Hf3Ta4AlIn3SnO24 (P1, #1) by ML-r2SCAN+rVV10 → hole eff. mass 4.5 m0
SrLa5Te8 (I-4, #82), (121) face by ML-r2SCAN+rVV10 → surface energy 0.65 J/m²
CrSnF4 (C2/c, #15), (110) face, from the bulk band edges by ML-r2SCAN+U → ionisation energy 4.55 eV
AgNO3 (R-3c, #167), (10-14) face by ML-r²SCAN → surface energy 0.23 J/m²
C2/m Gd3BiO3(100) on I4/mcm TiP2(110) by ML-r2SCAN+rVV10 (remark: this method failed a lab check) → work of separation 1.51 J/m²
Cr2BiSbSe3S3 (Fdd2, #43), Bi antisite on the S site (Bi_S) by ML-r2SCAN+rVV10 with HSE06 band edges (remark: further charges may be stable) → trap level Et − Ev (1−/0) 0.26 eV
amorphous Si65Ca13B12Nb10 oxide by ML-r2SCAN+rVV10 (remark: a learned potential made the glass) → density (d) 2.58 g/cm3
monolayer h-BN on TiSe2 by ML-r2SCAN+rVV10 with HSE06 band edges (remark: this method failed a lab check) → n-type SBH 3.99 eV
KTa0.5Nb0.5O3/NaNbO3 heterostructure grown on LaScO3(001) by an ML model of a dielectric-dependent hybrid+SOC (remark: this method failed a lab check) → valence band offset ΔEv (positive if lower in NaNbO3) -0.07 eV
Zn2MoO4 (Pbca, #61), neutral vacant Zn site (Va_Zn), Zn-rich regime by ML-r2SCAN+U → formation enthalpy 1.66 eV
Sr2Rh2Ga (Immm, #71) by ML-r²SCAN → estimated bandgap energy 0.00 eV
Y3SiSb (Cmcm) by ML-r2SCAN+rVV10 → plasma frequency ωp 2.27 eV
NaAgSnTe4 (Cc, #9) by ML-r2SCAN+rVV10 → mean κ_lat at 300 K with no phonon–isotope scattering (r2SCAN phonon BTE) 0.37 W/(m K)
TaSi2/AlGaN2(000-1) by ML-r2SCAN with HSE06 band edges (remark: this method failed a lab check) → n-type SBH 0.83 eV
Al alloyed with Li (T = 900 K) by ML-r²SCAN → free energy change per solute atom on segregation from the bulk to grain boundaries -0.20 eV
Pbam Bi2Al4O9(100) on R-3m AgScO2(01-12) by ML-r2SCAN+rVV10 (remark: this method failed a lab check) → work of separation 0.49 J/m²